Within ML-r2SCAN+rVV10, a (001)-oriented surface of Bi2Cd10N7 (P21) is found to have a surface energy of 0.67 J/m².
spinel MnRh2O4 was studied in ML-r2SCAN+U and HSE06, where its electronic permittivity equals 5.99.
Within ML-r2SCAN+rVV10, monolayer PdSe2 on PtTe2 is found to have a unrelaxed work of separation of 0.31 J/m².
The point defect H_i in Ca3HfZr2N6 (C2/m) was studied in ML-r2SCAN with HSE06 band edges (remark: further charges may be stable), where its transition level above valence band (+1/0) equals 1.39 eV.
Within ML-r2SCAN+rVV10, Cs4TlInSb4 (Pnma) is found to have a formation energy of -0.52 eV per atom.
a-SiCaOxNy (Si:Ca = 67:33, O:N = 50:50) was studied in ML-r2SCAN+rVV10 (remark: a learned potential made the glass), where its formation energy equals -2.16 eV/atom.
Within ML-DFT-r2SCAN, PbNbS2 (P63/mmc) is found to have a shear modulus of 28.4 GPa.
Within ML-DFT-r2SCAN, LiCdIn2(PO4)3 (Cmcm) is found to have a hole mass of 3.09 m_e.